Surrogate-model predictions

When Pm-3m YB6(110) on F-43m BAs(110) is calculated with surrogate r2SCAN+rVV10 (remark: this method failed a lab check: work of separation), the W_sep is 1.75 J m-2.